I4/mmm Ba2ZrO4 (001)/P6_3mc ZnS (10-10) [4H polytype] interface; ML-r2SCAN+rVV10 with HSE06 band edges; valence band discontinuity ΔEv (positive if higher in Ba2ZrO4): -0.78 eV
P6_3/mmc AgAlO2 (11-20)/C2/c LiTa3O8 (010) interface; ML-r2SCAN+rVV10 with HSE06 band edges; valence band discontinuity ΔEv (positive if higher in AgAlO2): 1.57 eV
R-3m CdCl2(0001) on Cmcm CaPtO3(110); ML-r2SCAN+rVV10 with HSE06 band edges; valence band discontinuity ΔEv (positive if higher in CdCl2): -2.97 eV
Fd-3m C(110) on P63mc ZnO(0001)A, fit 2; ML-r2SCAN+rVV10 with HSE06 band edges; valence band discontinuity ΔEv (positive if higher in C): 0.41 eV